# ML estimates

We ran ML-r2SCAN on AgHg2GaS4 (No. 82) and found that its elastic modulus c66 is 25 GPa.

When Sr3SbAs (No. 14) is calculated with ML-r2SCAN+rVV10, the elastic modulus c66 is 22 GPa.

We ran ML-r2SCAN on PtRhSn (Pnma) and found that its elastic modulus c66 is 60 GPa.

When Ho5Mn7Al18Ag7 (No. 44) is calculated with ML-r2SCAN, the elastic modulus c66 is 65 GPa.

When Ba2CdSi2HgTe8 (No. 15) is calculated with ML-r2SCAN+rVV10 and r2SCAN, the elastic modulus c66 is 12 GPa.

When Cs2NaV4SnS8 (No. 63) is calculated with ML-r2SCAN+rVV10, the elastic modulus c66 is 17 GPa.

We ran ML-r2SCAN on MgHgS2 (No. 33) and found that its elastic modulus c66 is 17 GPa.

We ran ML-r2SCAN on HfZn2Ag (No. 123) and found that its elastic modulus c66 is 57 GPa.